Machine-learning estimates, not calculations

Within ML-estimated HSE06, As substituting for N adjacent to the Be_i defect in wurtzite AlN is found to have a binding energy evaluated at the valence band's top of -1.62 eV.
Cu at a site normally held by Si with a vacancy left by a missing Si atom as its nearest neighbour in hafnon, HfSiO4 was studied in ML-HSE06 (remark: shallow levels aren't counted), where its transition level above valence band (-2/-3) equals 2.96 eV.
A Ta atom occupying an Al site paired with a vacancy on the Al site in theta-Al2O3 was studied in estimated HSE06 (remark: shallow levels aren't counted), where its thermodynamic -1/-2 level above the valence band equals 5.49 eV.
Within ML-HSE06, the Te_C-Mn_i pair in 4H-SiC (space group P63mc) (remark: shallow levels aren't counted) is found to have a 0/-1 charge-state transition energy above the VBM of 3.12 eV.
Within ML-predicted HSE06, a vacancy of O next to interstitial vanadium (V, which isn't a vacancy) in MgO (space group Fm-3m) (remark: shallow levels aren't counted) is found to have a transition level (3+/5+) above E_v of 1.38 eV.
Within ML-predicted HSE06, the B_Cu-Mo_Cu pair in Cu2O (space group Pn-3m) is found to have a binding energy of the complex formed via B_Cu(0) + Mo_Cu(+1) → B_Cu–Mo_Cu(+1) of 0.21 eV.
Beryllium replacing a zirconium atom next to nitrogen at an oxygen site in monoclinic ZrO2 (space group P21/c) was studied in ML-estimated HSE06, where its equilibrium binding energy at the conduction band's bottom equals -0.49 eV.
Ru_i carrying total charge +4 in HfO2 (polar orthorhombic) was studied in estimated HSE06, where its long-range migration barrier equals 3.32 eV.
Within ML-HSE06, a nearest-neighbor pair of a Be interstitial and a Be atom at an interstitial site in wurtzite GaN is found to have a binding energy for Be_i(+2) + Be_i(+2) + 2 e⁻ → Be_i–Be_i(+2) of -0.2 eV.
Nb_Ga–V_Ga pair carrying total charge -1 in β-Ga2O3 was studied in surrogate HSE06, where its migration barrier equals 2.73 eV.
Sn occupying one B site and the Li interstitial side by side in h-BN (space group P63/mmc) was studied in ML-HSE06 (remark: shallow levels aren't counted), where its transition level above valence band (+2/0) equals 2.04 eV.
A complex of an Ag_Zn substitution and Sb on the Zn site in zincite (ZnO) was studied in estimated HSE06, where its binding energy for E_F pinned at the valence band's top equals 0.06 eV.